ML-DFT (r2SCAN) predicts that V<sub>2</sub>MoRh (P4/mmm, No. 123) has a plasma frequency of 4.53 eV.
ML-DFT (r2SCAN) gives Y2CoAg (P4/mmm) a plasma frequency of 4.04 eV.
ML-r2SCAN+U predicts that Mn2HfTaO8 (Cmmm) has a plasma frequency of 2.12 eV.
ML-DFT (r2SCAN) predicts that Nd2YAlZn22Ni (P-6m2) has a plasma frequency of 3.99 eV.
ML-DFT (r2SCAN) predicts that Nb3Fe2Ru (P4/mmm) has a plasma frequency of 4.24 eV.
ML-DFT (r2SCAN) predicts that ordered Ba<sub>0.5</sub>Sr<sub>0.25</sub>Ca<sub>0.25</sub> (F-43m, No. 216) has a plasma frequency of 1.50 eV.
ML-DFT (r2SCAN) gives Ti4MoC5 (R-3m) a plasma frequency of 3.66 eV.
ML-DFT (r2SCAN) predicts that Cu<sub>2</sub>CaTaO<sub>6</sub> (Fm-3m, No. 225) has a plasma frequency of 2.55 eV.
ML-DFT (r2SCAN) predicts that HfGe (P6<sub>3</sub>/mmc, No. 194) has a plasma frequency of 2.91 eV.
ML-DFT (r2SCAN) predicts that ErZn<sub>11</sub>CoAu<sub>2</sub> (Pbcn, No. 60) has a plasma frequency of 3.62 eV.
ML-DFT (r2SCAN) gives Y<sub>10</sub>Zn<sub>2</sub>Si<sub>2</sub>Te<sub>3</sub>S<sub>4</sub> (P2/m, No. 10) a plasma frequency of 2.53 eV.
ML-DFT (r2SCAN) predicts that Ti<sub>5</sub>Ir<sub>6</sub>Ga (Immm, No. 71) has a plasma frequency of 3.49 eV.
ML-DFT (r2SCAN) gives Zr3RhBi2Pd3 (P-62m) a plasma frequency of 2.59 eV.
ML-DFT (r2SCAN) predicts that Pr<sub>14</sub>Pd<sub>3</sub>Pt<sub>3</sub> (Im-3m, No. 229) has a plasma frequency of 1.75 eV.
ML-DFT (r2SCAN) gives Ta<sub>6</sub>Fe<sub>8</sub>NiSn<sub>2</sub>Os (P4/m, No. 83) a plasma frequency of 2.40 eV.
ML-DFT (r2SCAN) predicts that P<sub>2</sub>Sr<sub>6</sub>PdPt (Fm-3m, No. 225) has a plasma frequency of 1.84 eV.
ML-r2SCAN+rVV10 predicts that MgZrCu<sub>2</sub>Ge<sub>4</sub>Bi<sub>2</sub> (P1, No. 1) has a plasma frequency of 3.69 eV.
ML-DFT (r2SCAN) gives Ta<sub>2</sub>InSn<sub>3</sub>MoRu (P2, No. 3) a plasma frequency of 2.38 eV.
ML-DFT (r2SCAN) gives CeTiHgRh<sub>2</sub> (P4<sub>2</sub>/mnm, No. 136) a plasma frequency of 2.59 eV.
ML-DFT (r2SCAN) gives Ti<sub>6</sub>Rh<sub>5</sub>Pd (Immm, No. 71) a plasma frequency of 4.10 eV.
ML-r2SCAN+rVV10 predicts that BaPdIrSb<sub>2</sub> (I4/mmm, No. 139) has a plasma frequency of 3.99 eV.
ML-DFT (r2SCAN) predicts that CoNiP<sub>2</sub> (Pmc2<sub>1</sub>, No. 26) has a plasma frequency of 3.51 eV.
ML-DFT (r2SCAN) predicts that AuRuB (Pbam, No. 55) has a plasma frequency of 4.11 eV.
ML-DFT (r2SCAN) gives Sc2ZrNi9 (R-3m) a plasma frequency of 2.87 eV.
ML-DFT (r2SCAN) gives Mn<sub>3</sub>Ni<sub>4</sub>Al (I4/mmm, No. 139) a plasma frequency of 5.48 eV.
ML-DFT (r2SCAN) predicts that Zr4IrIn (I-43m) has a plasma frequency of 2.07 eV.
ML-DFT (r2SCAN) predicts that La<sub>6</sub>Cu<sub>2</sub>S (P2<sub>1</sub>/c, No. 14) has a plasma frequency of 1.58 eV.
ML-DFT (r2SCAN) predicts that MnAuSb<sub>2</sub> (Pm, No. 6) has a plasma frequency of 5.69 eV.
ML-DFT (r2SCAN) predicts that Sc<sub>8</sub>ZnGe<sub>2</sub> (C2/m, No. 12) has a plasma frequency of 1.46 eV.
ML-r2SCAN, from the Fermi surface predicts that Si<sub>6</sub>Mo<sub>10</sub>Ir<sub>3</sub>Rh (I-42m, No. 121) has a mean plasma energy ħω_p of 2.47 eV.
ML-DFT (r2SCAN) predicts that Mg<sub>6</sub>AlIrPd<sub>14</sub>Pt<sub>12</sub> (P23, No. 195) has a plasma frequency of 3.36 eV.
ML-DFT (r2SCAN) predicts that ZnHf3Fe8 (R3m) has a plasma frequency of 2.97 eV.